# Properties predicted by machine learning for materials that may not exist

| formula | symmetry | theory | absorption of a small sphere in water (400 to 700 nm) [μm²/μm³] |
|---|---|---|---|
| Sr<sub>6</sub>Mn<sub>5</sub>Al | No. 65 | ML-DFT (r2SCAN) | 31.9 |
| Sc<sub>5</sub>Ni<sub>2</sub>As | No. 140 | ML-DFT (r2SCAN) | 18.2 |
| GaIr<sub>2</sub>ZnSi | No. 129 | ML-DFT (r2SCAN) | 16.0 |
| Sr2Ru2Ag3 | C2/m | ML-DFT (r2SCAN) | 18.2 |
| MoTi5 | P321 | ML-DFT (r2SCAN) | 11.7 |
| Sr3Ru2Ga3 | C2/m | ML-DFT (r2SCAN) | 23.0 |
| NaRu<sub>2</sub>GeSi | No. 107 | ML-DFT (r2SCAN) | 15.8 |
| Ca<sub>2</sub>PdZr<sub>8</sub> | No. 123 | ML-DFT (r2SCAN) | 17.1 |